{"compound": "Fm-3m NaF(100) on P42/mnm IrO2(100)", "method": "ML-r²SCAN+rVV10", "remark": "this method failed a lab check", "W_sep [J m⁻²]": 0.80}
{"compound": "I4/mmm In(101) on Pnma YScO3(100), fit 2", "method": "ML-r²SCAN+rVV10", "remark": "this method failed a lab check", "W_sep [J m⁻²]": 0.75}
{"compound": "hexagonal InGaO3 (0001)/trigonal PtS2 (0001) interface", "method": "ML-r²SCAN+rVV10", "remark": "this method failed a lab check", "W_sep [J m⁻²]": 0.33}
{"compound": "cubic Nb3Sn (110)/cubic ZnGa2O4 (100) interface, fit 4", "method": "ML-r²SCAN+rVV10", "remark": "this method failed a lab check", "W_sep [J m⁻²]": 4.17}